Rough figures, taken from calculations and perturbed at random

- β-Si3N4 [P63/m], C on the N site: approximate HSE06 0/-1 charge-state transition energy above the VBM 2.56 eV
- monoclinic HfO2 [P21/c], complex of In substituting for Hf and the Ti-on-Hf substitution at nearest-neighbour separation: approximate HSE06 ε(-2/-3) − E_V 5.77 eV
- silicon, Pt on Si's site next to interstitial Li: approximate HSE06 location of ε(0/-1) above the valence band edge 0.98 eV
- wurtzite GaN [P63mc], Mn at a Ga site next to O in place of one N atom: approximate HSE06 transition level above valence band (+2/+1) 0 eV
- α-quartz SiO2 [P3221], As atom occupying a Si site paired with C at a Si site: approximate HSE06 (remark: the host may rearrange around As_Si–C_Si(-1)) thermodynamic +1/-1 level above the valence band 3.32 eV
- Ge-I, single O interstitial with a vacancy left by a missing Ge atom as its nearest neighbour: approximate HSE06 thermodynamic -1/-2 level above the valence band 0.36 eV